According to an ML model of the study of adsorption in HSE06 (starting from r²SCAN's structures), the (10-2) surface of IrPd3Sn4 (Pm) has an adsorption energy of H by HSE06 of -0.41 eV.
According to ML-r²SCAN, Cs$_2$Ti$_2$NiAgOF$_{11}$ (Cm) has a hole mass of 29.6 m_e.
According to an ML model of a dielectric-dependent hybrid + SOC, the interface of Ba$_{0.5}$Sr$_{0.5}$HfO$_3$ with SrHfO$_3$, strained to BaSnO$_3$ (001) (remark: this method failed a lab check) has a hole barrier from the first layer into the second of 0.06 eV.
At the ML-r²SCAN level, Co$_5$N$_3$(10$\bar{1}$0) (P6$_3$/mmc) shows a surface energy of 1.26 J/m².
At the ML-r²SCAN level, CaCr$_2$ON$_2$(100) (Cmc2$_1$) shows a surface energy of 1.26 J/m².
At the ML-r²SCAN+rVV10 level, Ta$_2$O$_5$(100) on a GaAs(111)A substrate (remark: this method failed a lab check) shows a work of separation of 0.76 J/m².
At the ML-r²SCAN level, ZrO$_2$ with a Pb$_3$Ba overlayer, with 2 interfacial O atoms per nm² (remark: a learned potential made the glass) shows a unrelaxed work of separation of 2.13 J/m².
According to ML-r²SCAN, La$_2$ScPd$_4$Ga$_2$ (C2/m) has a plasma frequency of 3.29 eV.